Neural-network predictions.

ML-r2SCAN with HSE06's shift run on Al₀.₄₅Si₀.₃Y₀.₂₅OxNy glass (N/(N+O) = 0.11) (remark: a learned potential made the glass; this method failed a lab check) finished: estimated band gap energy by the Tauc method = 5.4 eV
ML-r2SCAN+rVV10 run on TiGa₂Te₄Mo (No. 42) finished: estimated bandgap = 0.0 eV
ML-r2SCAN+rVV10 run on Pnma ZrPtGe(001) on P42/mnm SnO2(101) (remark: this method failed a lab check) finished: work of separation W_sep = 2.7 J m-2
ML-r2SCAN+rVV10 run on ZrPu₂O₆ (No. 205) finished: estimated bandgap = 0.9 eV